# Machine-learning estimates for real and hypothetical materials

TiTeGe bilayer | ML-r2SCAN+rVV10 (remark: this method failed a lab check) | work of separation: 0.44 J m⁻²
columbite-type MgNb2O6 (100) grown on cubic CrN (100) | ML-r2SCAN+rVV10 with HSE06 band edges | valence-band offset (film minus the substrate): -3.0 eV
CeCu5Sn (Pnma) | ML-r2SCAN+rVV10 | bulk modulus: 115 GPa
MgV2O6 (C2/m), at 300 K | ML-DFT-r2SCAN | κ_L (isotopically pure): 5 W/mK
Ti7Ni2SnRu14 (P21/m) | ML-PBEsol + SOC | electrical resistivity at 300 K: 60 μΩ-cm
monolayer Bi2Te3 on Pt(100) | ML-r2SCAN+rVV10 | unrelaxed work of separation W_sep: 2.5 J m⁻²
MgAl2Te4 (#16), iodine at the tellurium position | ML-r2SCAN with HSE06 band edges (remark: further charges may be stable) | trap level E_t − E_v (+/0): 2.1 eV
melt-quenched amorphous tellurium zinc zirconium oxide (Te0.74Zn0.17Zr0.09O1.83) | ML-r2SCAN+rVV10 (remark: a learned potential made the glass) | tensile modulus: 50 GPa
ZnBe4Se5 (#82), beryllium monovacancy, in the growth environment that most promotes this defect | ML-r2SCAN with HSE06 band edges (remark: further charges may be stable) | midgap formation energy: 0.4 eV
Na3Tl(PO4)2 (#157) | ML-DD-r2SCANH with spin-orbit coupling | estimated energy band gap: 5.2 eV
GaN–a-Hf0.8Ba0.2O1.8 interface | ML-r2SCAN with hybrid band edges (remark: a learned potential made the glass; this method failed a lab check) | conduction band discontinuity (insulator relative to the semiconductor): 2.0 eV
cubic Y2Ti2O7 (110) contacted by cubic MgAg (110) | ML-r2SCAN+rVV10 with HSE06 band edges (remark: this method failed a lab check) | Schottky barrier Φ_n: 0.5 eV
Hf4Ga3Cu3Se2F27 (#150) | ML-r2SCAN+rVV10 | hole mass: 15 m₀
melt-quenched amorphous Si28.1Al5.2Zr3.6Y3.2O27.5N32.3 | ML-r2SCAN+rVV10 (remark: a learned potential made the glass) | mass density (ρ): 3.4 g cm⁻³
Zn2NdNbN4 (#7) | ML-DFT-HSE06 (remark: 4f levels left out) | estimated energy band gap: 3.2 eV
Sc3GaO (#12) | ML-DFT-r2SCAN | modulus of rigidity: 57 GPa
Cs2Rb3TlF6 (#12) | ML-DFT-r2SCAN | conduction-band effective mass: 1.0 m₀
I41/amd Mo2N(101) on R-3m B6As(01-12) | ML-r2SCAN+rVV10 (remark: this method failed a lab check) | work of separation: 4.2 J m⁻²
MoAsSe (#5) | ML-DFT-r2SCAN | ε_∞ (r2SCAN): 17
CuPd (110) coating on Mg-terminated KMgF3 (001) | ML-r2SCAN+rVV10 with HSE06 band edges | Schottky barrier Φ_n: 4.9 eV
amorphous Co48Ge27Ti17Nb8 oxide | ML-r2SCAN+rVV10 (remark: a learned potential made the glass) | formation energy: -2.2 eV per atom
monolayer ZrS2 contacted by CoSi2 (110) | ML-r2SCAN+rVV10 | unrelaxed work of separation W_sep: 0.8 J m⁻²
Sr(H2PO4)2 (#56) | ML-DFT-r2SCAN | conduction-band effective mass: 0.5 m₀
Fe2Pt3Zn (P4/mmm) | ML-DFT-r2SCAN | free-carrier plasma frequency: 6.2 eV